Estimates, from a fitted model

Each compound, then its ML-estimated second-order elastic constant C11 [GPa]
LaAl2Ru2 170
Tb2Ti2S7 134
CdMoF6 37.9
Nb0.87BFe (P6/mmm) 449
Tm0.9Ni6Sn5.82Ge0.18 197
Cu0.99Au0.01 170
HoNi2B2N 320
TiW2O8 (P213) 147